Neural-network predictions for materials that may not exist:

Formula  Space group  Method  Effective mass of electrons [mₑ]
C₁₁H₁₆NO₅Mg  #4  ML-r2SCAN+rVV10  10.2
Ca3GaN3  P63/m  ML-DFT (r2SCAN)  0.277